Estimates, from a fitted model

Columns: ML-estimated band gap [electron volts]; ML-estimated melting point [K]
Fe1.9Ni0.1O = 1.41 1466
Ba7ZnSe8 = 2.98 1677
AgLa2NiO5 = 1.14 1681
K3VSi3O9 = 2.92 1475
TlAlTe2 = 1.27 1146
Hg0.95Cu0.05I = 1.90 527
Ag2Sr0.34Si0.66S3 = 2.34 1149
RbCdB2.95Fe0.05O6 = 3.57 1203
Fd-3m Co0.95Ir0.05Cr2O4 = 2.75 2330
Ga0.3Bi1.7SI2O11 = 3.75 890
KDyO2 = 5.75 2223
WSeCl4 = 2.09 488
CsSnPS5 = 2.69 948
Na4SeO5 = 3.73 1117
RbMg4In5S12 = 2.81 1334
Tl3Sb2Cl9 = 2.97 605